ML-hybrid DFT (HSE06) predicts that CuO₃Si (Pmc2₁, #26) has a refractive index n of 1.70. ML-r2SCAN+rVV10 predicts that Al₂ScSe₃Te₃ (P4/nmm, #129) has a reflectance (λ = 633 nm) of 32.8 %.